Surrogate-model predictions

A vacancy on the Hf sublattice next to substitutional As on the O site in HfO2 [Pca21] was studied in ML-estimated HSE06, where its binding energy for all-neutral constituents equals 6.91 eV.